ML-r2SCAN+rVV10 predicts that monoclinic AgAsS2 (P2_1/c, no. 14) has a formation energy of -0.15 eV/atom.